| Formula | Space group | System | Method | Remark | Formation energy with Fermi level in mid gap [eV] |
|---|---|---|---|---|---|
| CdIn4P4S | R3m | B on In's site, in the growth that favours it most | ML-r2SCAN+rVV10 with HSE06 band edges | further charges may be stable | 1.51 |
| SnGa2Ge2O8 | P21/c, #14 | zinc atom occupying a gallium lattice site (Zn_Ga), in the growth that favours it most | ML-r2SCAN with HSE06 band edges | further charges may be stable | 0.84 |
| La2SnS5 | Pbam | N on S's site, in the growth that favours it most | ML-r2SCAN with HSE06 band edges | further charges may be stable | 2.46 |
| Ca3TeO6 | R-3 | Cl on O's site, in the growth that favours it most | ML-r2SCAN with HSE06 band edges | further charges may be stable | 1.63 |
| Rb2SiS3 | P-1, #2 | interstitial rubidium (Rb_i), in the growth that favours it most | ML-r2SCAN+rVV10 with HSE06 band edges | further charges may be stable | 1.27 |
| Rb3Ag3P2 | R-3m, #166 | silver vacancy (V_Ag), in the growth that favours it most | ML-r2SCAN+rVV10 with HSE06 band edges | further charges may be stable | 1.09 |
| CaZr2Zn6B6CO22 | R-3, #148 | indium atom occupying a zirconium lattice site (In_Zr), in the growth that favours it most | ML-r2SCAN with HSE06 band edges | further charges may be stable | -0.42 |
| Mg3CoO4 | Pm-3m, #221 | interstitial magnesium (Mg_i), in the growth that favours it most | ML-r2SCAN with HSE06 band edges | further charges may be stable | 6.44 |